A fitted model's guesses for real and hypothetical materials (not first-principles results):

| Formula | Space group | System | Theory | Surface energy γ [J m-2] |
|---|---|---|---|---|
| hexagonal La2VAl3 | P63/mmc, No. 194 | (10-10) face | ML-DFT-r2SCAN | 1.12 |
| rhombohedral Y4Sb3C | R-3m, No. 166 | (01-11) face | ML-DFT-r2SCAN | 0.69 |